Surrogate-model predictions (not simulated directly)

We ran ML-DFT (r2SCAN) on Zn3Sb deposited on alumina (remark: a learned potential made the glass) and found that its rigid work of separation is 0.7 J/m2.